{"compound": "MgAl2Ta5", "space_group": "I4/mcm", "method": "ML-r2SCAN", "real part of the dielectric constant at a wavelength of 633 nm": 2.6}
{"compound": "Rb2Cs2TeSe", "space_group": "P4mm", "method": "ML-r2SCAN+rVV10", "hole density-of-states effective mass [m_0]": 4.4}
{"compound": "SnHfCo2O6", "space_group": "Pmn21", "method": "ML-PBEsol+U", "total infrared intensity [km/mol]": 7629}
{"compound": "SrCu3S3", "space_group": "Pnma", "method": "ML-r2SCAN", "phonon contribution to the Helmholtz free energy (T = 298 K) [meV per atom]": -24}
{"compound": "Ga7BiAg8Se8S8", "space_group": "P1", "system": "V_S", "method": "ML-r2SCAN, against HSE06's band edges", "depth ΔE of the deepest defect level from the closer of Ec and Ev [eV]": 0.59}
{"compound": "BaNbO3 (100)/pentamolybdenum trisilicide (110) stack", "method": "ML-r2SCAN+rVV10", "CPD [eV]": -2.18}
{"compound": "AlZn3Ag4Ca2", "space_group": "P-4m2", "method": "ML-r2SCAN", "D(EF) [per eV per atom]": 0.441}
{"compound": "Pd4AuGa", "space_group": "Cmmm", "method": "ML-r2SCAN", "ρλ along the worst axis [×10⁻¹⁶ Ω m²]": 15.4}